## ScYS₃ (scandium yttrium sulfide) [Ibca, No. 73], (1 1 1) surface
ML-r²SCAN results
IP: 6.07 eV

## GaAs0.375P0.625/In0.125Ga0.875P on Al0.4375Ga0.5625P(001)
ML-HSE06 + spin-orbit coupling results
remark: this method failed a lab check
valence band offset (GaAs₀.₃₇₅P₀.₆₂₅ relative to In₀.₁₂₅Ga₀.₈₇₅P): 0.24 eV

## Ag2ZnGeS4 [Pc], (010) surface
ML-r²SCAN+rVV10 results
IP: 6.11 eV

## Y₀.₈₈Sr₀.₁₂O₀.₅₅N₀.₅₉ glass
ML-r²SCAN+rVV10 results
remark: a learned potential made the glass
Young's modulus (Y): 92 GPa

## Ca₂NF [Fd3̄m, No. 227], Li_Ca
ML-HSE06 results
remark: further charges may be stable
(-/0) level relative to the valence band maximum: 0.69 eV

## Ca₂ZrSe₄ (calcium zirconium selenide) [P2₁/m, No. 11]
ML-r²SCAN+rVV10 results
electron band mass: 0.76 m_e

## Ru₆Sc₂BC [Fm3̄m, No. 225]
ML-r²SCAN results
bulk elastic modulus: 245 GPa

## Pt-Al-Ni compound Pt₄AlNi₃ [Pmm2, No. 25]
ML-r²SCAN, from the Fermi surface results
⟨ωp⟩: 4.73 eV